Estimates for ideal, clean interfaces

rhombohedral Ti2O3(11-20)/tetragonal NbP(001) junction by ML-estimated r²SCAN+rVV10 => W_sep 2.98 J/m²
rhombohedral PdCoO2(0001)/tetragonal BiOI(001) junction by ML-estimated r²SCAN+rVV10 (remark: this method failed a lab check: work of separation) => W_sep 1.4 J/m²
tetragonal Ti5Te4(110)/tetragonal AgInSe2(103) junction by ML-estimated r²SCAN+rVV10 (remark: this method failed a lab check: work of separation) => W_sep 0.64 J/m²
fcc Al(100)/cubic AuZn(100) junction by ML-estimated r²SCAN+rVV10 => W_sep 2.46 J/m²